Predictions of a model fitted to DFT for known or invented materials (not simulated directly).

Calculations on the AlP(001)–LaSe interface with ML-r2SCAN with HSE06 band edges (remark: this method failed a lab check) yield a hole Schottky barrier of 1.60 eV. Calculations on the GaN(000-1)–ErSi interface with ML-r2SCAN with HSE06 band edges (remark: this method failed a lab check; 4f levels left out) yield a hole Schottky barrier of 2.42 eV. With ML-r2SCAN with HSE06 band edges, we obtain for NbIr on c-BN(110) (remark: this method failed a lab check) a hole Schottky barrier of 2.70 eV. With ML-r2SCAN with HSE06 band edges, we obtain for ErH2 on AlN(0001) (remark: this method failed a lab check; 4f levels left out) a hole Schottky barrier of 3.94 eV. Calculations on the Ge(100)–Ti3Ga interface with ML-r2SCAN with HSE06 band edges (remark: this method failed a lab check) yield a hole Schottky barrier of 0.19 eV. Calculations on the AlGaN2(0001)–BaSi6 interface with ML-r2SCAN with HSE06 band edges (remark: this method failed a lab check) yield a hole Schottky barrier of 3.51 eV. Calculations on the SiGe(100)–Hf3Si2 interface with ML-r2SCAN with HSE06 band edges (remark: this method failed a lab check) yield a hole Schottky barrier of 0.51 eV. Calculations on CuAl2 on Ge(111) with ML-r2SCAN with HSE06 band edges (remark: this method failed a lab check) yield a hole Schottky barrier of 0.03 eV.